PdGe7Te16 [I-4]
functional: ML-r2SCAN+rVV10
elastic shear modulus: 12.2 GPa

YSc3In4 [Pmma, No. 51]
functional: ML-DFT (r2SCAN)
elastic shear modulus: 33.9 GPa